# Predictions of a model fitted to DFT for possibly hypothetical materials

Task: estimate the ML-r2SCAN result for BiF5Ni (space group C2/c, no. 15).
Answer: heat of formation -2.38 eV/atom

Q: What does ML-HSE06 with spin–orbit coupling give for the interface of In0.8125Al0.125Ga0.0625As with In0.125Al0.5625Ga0.3125As0.4375Sb0.5625, (001) orientation, at the in-plane lattice constant of InP (remark: this method failed a lab check)?
A: The band offset VBM(In0.8125Al0.125Ga0.0625As) − VBM(In0.125Al0.5625Ga0.3125As0.4375Sb0.5625) is -0.26 eV.

Q: What does ML-r2SCAN give for InLa6Pd (space group R-3, no. 148)?
A: The K_0 is 33.5 GPa.

Q: What does ML-r2SCAN give for MgN6Re2Sr3 (space group P-3m1, no. 164)?
A: The effective mass of holes is 1.34 m_e.

Task: estimate the ML-r2SCAN result for Au4Pd2Sr (space group I4/mmm, no. 139).
Answer: estimated band gap 0.00 eV

Task: estimate the ML-r2SCAN result for Zn-doped Mo at 900 K.
Answer: grain-boundary segregation free energy ΔG_seg -0.54 eV

Q: What does ML-r2SCAN give for 30.6Sc2O3·30.6Ta2O5·24.2MgO·14.5TiO2 glass (remark: a learned potential made the glass)?
A: The formation energy is -3.11 eV/atom.

Task: estimate the ML-r2SCAN result for the (102) surface of Na2CuAsS4 (space group C2).
Answer: ionization potential 4.90 eV

Q: What does ML-HSE06 with spin–orbit coupling give for In0.625Al0.375As0.25P0.75/In0.0625Al0.9375As on GaAs(001) (remark: this method failed a lab check)?
A: The band offset CBM(In0.0625Al0.9375As) − CBM(In0.625Al0.375As0.25P0.75) is -0.09 eV.

Task: estimate the ML-r2SCAN+rVV10 result for Zr2TeS3 (space group R-3m).
Answer: K_0 33.0 GPa

Q: What does ML-r2SCAN+rVV10 give for C11H20Br2O (space group P21)?
A: The effective mass of holes is 11.9 m_e.

Q: What does ML-r2SCAN with HSE06 band edges give for TiB2 in contact with GaN (10-10) (remark: this method failed a lab check)?
A: The Schottky barrier Φ_n is 0.79 eV.

Task: estimate the ML-r2SCAN result for CoF5Pr(110) (space group Immm, no. 71) (remark: 4f levels left out).
Answer: ionization potential 5.59 eV

Task: estimate the ML-r2SCAN+rVV10 result for PdPtSeBr2 (space group I41/amd).
Answer: effective mass of electrons 0.61 m_e

Q: What does ML-r2SCAN+rVV10 give for amorphous Si88Hf12 oxynitride with 75% N (remark: a learned potential made the glass)?
A: The formation energy is -1.56 eV/atom.

Q: What does ML-r2SCAN give for GaNaRuSn (space group F-43m, no. 216)?
A: The estimated band gap is 0.00 eV.

Task: estimate the ML-RPBE result for Al5RhY(201) (space group P4/mmm, no. 123).
Answer: DFT-RPBE CO adsorption energy -1.13 eV

Task: estimate the ML-r2SCAN+rVV10 result for the TaC (100)–ML arsenene interface.
Answer: work of separation without relaxation 0.93 J m⁻²

Task: estimate the ML-HSE06 result for the (01-15) surface of NaLaS2 (space group R-3m) (from the bulk band edges).
Answer: ionization potential 5.66 eV

Q: What does ML-r2SCAN with HSE06 band edges give for Sr-site Pr in O2SSeSr2Zn2 (space group P3m1, no. 156) (remark: further charges may be stable; 4f levels left out)?
A: The (+1/0) thermodynamic transition level above the valence band edge is 3.09 eV.

Q: What does ML-r2SCAN+rVV10 give for Mo (110)/MoO2 (010) (tugarinovite structure) (remark: this method failed a lab check)?
A: The interface separation energy is 3.24 J m⁻².

Task: estimate the ML-r2SCAN+rVV10 with HSE06 band edges result for Mn on Na's site in AgNaMnSiTe4 (space group I-4) (in the growth that favours it most) (remark: further charges may be stable).
Answer: ΔH_f (E_F = E_VBM + E_g/2) 0.62 eV

Q: What does ML-r2SCAN with HSE06 band edges give for Nb2Se3 in contact with AlN (0001) (remark: this method failed a lab check)?
A: The Schottky barrier Φ_n is 1.84 eV.

Q: What does ML-RPBE give for CeLa8N7Si(130) (space group I4, no. 79)?
A: The adsorption energy of atomic nitrogen at the GGA-RPBE level is -1.25 eV.